Calculated results with some random noise added

| formula | space group | system | theory | remark | result |
|---|---|---|---|---|---|
| InGaZnO4 | - | 0 state of mobile interstitial S, ordered crystalline | approximate HSE06 | - | long-range migration barrier (along [0 1 0]) 1.25 eV |
| BN | P63/mmc | interstitial Cu diffusion, hexagonal, charge +1 | approximate HSE06 | The lowest form's or the saddle's largest moves, in the smaller cell and then in HSE06, add up to over 0.8 Å, so HSE06's value is less sure | migration enthalpy (within the (0 0 1) plane) 0.75 eV |
| La2O3 | - | B interstitial [+3], hexagonal | approximate r2SCAN | The lowest form's or the saddle's largest moves, in the smaller cell and then in HSE06, add up to over 0.8 Å, so HSE06's value is less sure | hopping barrier for long-range diffusion (within the (0 0 1) plane) 1.4 eV |
| Sc2O3 | Ia-3 | migration of interstitial Sn, bixbyite, charge 0 | approximate r2SCAN | - | activation energy for migration (in all three dimensions) 2.3 eV |
| rock-salt TaC | - | vacancy-mediated Cr_Ta (V_Ta partner) | approximate r2SCAN | The lowest form has the vacancy as far from the guest as the definition allows, so they may repel, and be kept together only by the definition | migration barrier (in all three dimensions) 5.56 eV |
| Al2O3 | C2/m | Cl hopping via vacancies, θ-phase, on O's site, paired with a vacancy of O, charge +3 | approximate r2SCAN | - | migration barrier (along [0 1 0]) 2.04 eV |
| quartz-type GeO2 | - | interstitially diffusing Ti [+2] | approximate r2SCAN | At the highest saddle the closed shell isn't the lowest electronic state | kinetic barrier to long-range diffusion (in all three dimensions) 2.17 eV |
| YOF | R-3m | interstitial Ni diffusion, rhombohedral, charge +2, unpaired electrons: 2 | approximate r2SCAN | In r2SCAN the search met a form with two or more host atoms on other elements' sites, 2.5 eV under the path's top | migration enthalpy (within the (0 0 1) plane) 2.69 eV |
| bixbyite Y2O3 | - | Y-site Hf with an adjacent Y vacancy, q = -2 | approximate r2SCAN | - | migration barrier (in all three dimensions) 3.47 eV |
| ZnSe | - | Ti_Zn–V_Zn complex in charge state 0, zinc-blende | approximate r2SCAN | - | migration enthalpy (in all three dimensions) 1.33 eV |
| Si | Fd-3m | Al migration by the vacancy mechanism, diamond-cubic, on Si's site, paired with a vacancy of Si, charge 0, unpaired electrons: 1 | approximate r2SCAN | - | long-range migration barrier (in all three dimensions) 2.11 eV |
| InGaAs2 | P-4m2 | diffusing B interstitials, q = +1, ordered zinc-blende | approximate r2SCAN | - | migration enthalpy (within the (0 0 1) plane) 1.08 eV |
| AlAs | F-43m | Ti interstitial in charge state +1, zinc-blende, unpaired electrons: 3 | approximate r2SCAN | - | migration energy (in all three dimensions) 2.08 eV |
| GaSb | - | mobile interstitial P with charge -1, zinc-blende | approximate r2SCAN | The final single points moved r2SCAN's barrier by +0.25 eV, so it depends on the k-points, or on which electronic state a run finds | kinetic barrier to long-range diffusion (in all three dimensions) 0.53 eV |
| ZrO2 | P21/c | Hf interstitial in the +2 charge state, monoclinic | approximate HSE06 | - | long-range migration barrier (along [1 0 0]) 2.73 eV |
| ZnS | - | interstitial As atom in the -1 charge state, zinc-blende | approximate HSE06 | - | migration energy (in all three dimensions) 1.01 eV |
| bcc Ta | - | Zn_Ta–V_Ta complex | approximate r2SCAN | - | migration barrier (in all three dimensions) 1.24 eV |
| LiTaO3 | - | interstitial C atom with charge +4, rhombohedral | approximate r2SCAN | In r2SCAN a form with the displaced host atom further from the guest, or the host further rearranged, lies up to 0.2 eV below the lowest compact form | migration barrier (in all three dimensions) 1.69 eV |
| tetragonal SrTiO3 | - | Ag atom at an interstitial site in charge state +1 | approximate HSE06 | - | diffusion barrier (in all three dimensions) 1.01 eV |
| zinc-blende CdTe | - | Mo_int carrying total charge +1, unpaired electrons: 5 | approximate HSE06 | - | energy barrier for diffusion (excluding formation) (in all three dimensions) 0.29 eV |
| polar orthorhombic HfO2 | - | Ta substituting Hf and migrating via a Hf vacancy carrying total charge -3 | approximate HSE06 | - | rate-limiting migration barrier (along [0 0 1]) 2.72 eV |
| GaP | - | 0 state of interstitially diffusing Ar, zinc-blende | approximate r2SCAN | - | hopping barrier for long-range diffusion (in all three dimensions) 0.54 eV |
| LaAlO3 | - | F_i carrying total charge -1, rhombohedral | approximate r2SCAN | - | hopping barrier for long-range diffusion (in all three dimensions) 0.7 eV |
| YF3 | - | Pd interstitial in the 0 charge state, orthorhombic | approximate r2SCAN | - | kinetic barrier to long-range diffusion (along [0 1 0]) 1.1 eV |